Within ML-r2SCAN with HSE06 band edges, Cu on V's site in SrVO2(SeO3)F [Pbca] (remark: further charges may be stable) is found to have a (1+/0) level relative to the valence band maximum of 1.46 eV.